formula & space group & method & avg. Im ε$_{inter}$ for λ from 800 to 2500 nm \\
\hline
BaAg4Sb2 & R-3m & ML-r2SCAN & 6 \\
Ba2PdGa & R3m & ML-r2SCAN+rVV10 & 28 \\
orthorhombic PdPt$_{14}$Zn & Amm2 & ML-r2SCAN & 66 \\
triclinic CrNi$_{4}$Sb$_{2}$Te$_{6}$W$_{4}$ & P1 & ML-r2SCAN & 16 \\
monoclinic La$_{2}$AgGaN & P2$_{1}$/m & ML-r2SCAN+rVV10 & 26 \\
rhombohedral Y$_{4}$AsTe$_{3}$ & R-3m & ML-r2SCAN+rVV10 & 13 \\
cubic Rh$_{3}$CoC & Pm-3m & ML-r2SCAN & 49 \\
cubic YCoAl$_{3}$ & Pm-3m & ML-r2SCAN & 28 \\
tetragonal Zn$_{2}$Rh$_{5}$AgSi$_{2}$ & P4/mbm & ML-r2SCAN & 34 \\
CuNiS2 & R-3m & ML-r2SCAN & 18 \\
cubic Co$_{4}$AlSb$_{8}$ & F-43m & ML-r2SCAN & 21 \\
Ba3Ca4AlSn6Au23 & Pmm2 & ML-r2SCAN & 39 \\
monoclinic La$_{2}$Zr$_{2}$TiSi$_{4}$Ir & C2/c & ML-r2SCAN & 31 \\
tetragonal HfTiMoPd & P4mm & ML-r2SCAN & 44 \\
monoclinic Sc$_{2}$CoSi$_{3}$ & Cm & ML-r2SCAN & 41 \\
hexagonal PbCuS$_{2}$ & P6$_{3}$/mmc & ML-r2SCAN & 6 \\
orthorhombic CaAlNi$_{2}$Ga$_{4}$ & Amm2 & ML-r2SCAN & 33 \\
Ti4Ni2AlAu4 & C2/m & ML-r2SCAN & 41 \\
orthorhombic Sc$_{6}$AgC$_{4}$ & Cmcm & ML-r2SCAN & 16 \\
trigonal BaCaZn$_{2}$Ge$_{2}$ & P-3m1 & ML-r2SCAN & 10 \\
monoclinic SrMg$_{2}$Ta$_{2}$Zn$_{5}$In$_{8}$ & Cm & ML-r2SCAN & 46 \\
tetragonal MnCo$_{4}$Ga$_{3}$ & P4/mmm & ML-r2SCAN & 26 \\
SrY4InSi7 & Cmcm & ML-r2SCAN & 33 \\
orthorhombic W$_{12}$Ge$_{3}$Si & Pmmm & ML-r2SCAN & 33 \\
hexagonal SnAuIn & P-6m2 & ML-r2SCAN & 60 \\
monoclinic Ca$_{3}$Pd$_{2}$As$_{3}$ & P2/c & ML-r2SCAN & 11 \\
rhombohedral SrCaMg$_{2}$Zn$_{2}$W$_{2}$ & R3m & ML-r2SCAN & 32 \\
Zr4TeS2 & R-3m & ML-r2SCAN+rVV10 & 36 \\
tetragonal Ga$_{5}$Ni$_{2}$Ir & I4/mcm & ML-r2SCAN & 43 \\
orthorhombic Ga$_{3}$B$_{2}$W$_{4}$AuS & Cmcm & ML-r2SCAN & 31 \\
orthorhombic Zr$_{3}$NbTe$_{4}$Se$_{2}$ & Pbam & ML-r2SCAN+rVV10 & 14 \\
SrMg9Sc2Zn3Ag3 & I-4m2 & ML-r2SCAN & 50 \\